Fe₉P₂₄Ir₃Rh₃₂ (space group No. 69)
functional: ML-r²SCAN
bulk elastic modulus: 220 GPa

O₅Ni₄ (space group No. 139)
functional: ML-GGA-PBEsol
resistivity ρ at 300 K: 29 micro-ohm cm

YPt₂Ge₄(301) (space group No. 136)
functional: ML-r²SCAN
surface energy per unit area: 0.9 J m-2

amorphous Ge19Te52Se29
functional: ML-r²SCAN+rVV10
remark: a learned potential made the glass
E_form: 0.0 eV/atom

CuAu(101)/Li₂O(110) (antifluorite structure)
functional: ML-r²SCAN+rVV10 with HSE06 band edges
n-type barrier height: 4.0 eV

Hf6ZnAg9PS20 (space group I-4), at 300 K
functional: ML-r²SCAN+rVV10
lattice thermal conductivity without isotope scattering: 0.5 W/m·K

ScCl₂Al (space group No. 194)
functional: ML-r²SCAN
plasma frequency: 2.5 eV

Fe₅GeC₂(001) (space group No. 140)
functional: an ML model of the study of adsorption in HSE06 (starting from r²SCAN's structures)
ΔE_H* (HSE06): -0.4 eV